Predictions of a model fitted to DFT for materials that may not exist:

[ML-r2SCAN+rVV10] Cs2Cu2USe4 in C2/m, #12: me* = 5.8 m₀
[ML-r2SCAN+rVV10] Na2NpBr6 in P42/mnm, #136: me* = 23.2 m₀
[ML-r2SCAN+rVV10] K3Bi2ScS6 in C2/m, #12: me* = 0.72 m₀
[ML-r2SCAN+U] LaY3Mn4O14 in P-1, #2: me* = 0.94 m₀
[ML-r2SCAN+rVV10] C5H5BrCuIN2 in P21/c, #14: me* = 5.8 m₀
[ML-r²SCAN] YV4In3O16 in Cmcm, #63: me* = 3.0 m₀
[ML-r²SCAN] Ca2SrRhO6 in C2/m, #12: me* = 2.25 m₀
[ML-r²SCAN] CuZnNb2O7 in P2/c, #13: me* = 7.9 m₀